Properties predicted by machine learning for known or invented materials (not first-principles results):

compound & symmetry & system & method & remark & result \\
\hline
monoclinic TlGdP$_2$S$_6$ & P2$_1$ & - & ML-r2SCAN+rVV10 & without LO-TO splitting & maximum zone-center phonon frequency (no LO-TO splitting) 625 cm-1 \\
amorphous Si54Al29Y17 oxide & - & - & ML-DFT (r2SCAN) & a learned potential made the glass & dielectric constant κ (static) 6.97 \\
Zn2GeO4 & Imma & interstitial O & ML-r2SCAN with HSE06 band edges & further charges may be stable & transition level ε(0/1+) measured from the VBM 0.96 eV \\
trigonal Ta$_5$Be$_4$CuSiIr & P-3m1 & (02-21) surface & ML-DFT (r2SCAN) & - & work function 4.32 eV \\
TaAs(001) grown on VFeSb(110) & - & - & ML-r2SCAN+rVV10 & this method failed a lab check & W$_{sep}$ 4.19 J/m2 \\
amorphous Zn58Ga16Sn15Si11 oxide & - & - & ML-r2SCAN+rVV10 & a learned potential made the glass & elastic modulus (E) 100 GPa \\
Hf$_{15}$Si$_{14.2}$Y$_{12.5}$O$_{21}$N$_{37.4}$ glass & - & - & ML-r2SCAN+rVV10 & a learned potential made the glass & material density 6.40 g/cc \\
Ag2ZnSiSe4 & I-4 & Ga on Zn's site & ML-r2SCAN with HSE06 band edges & further charges may be stable & transition level ε(0/1+) measured from the VBM 1.88 eV \\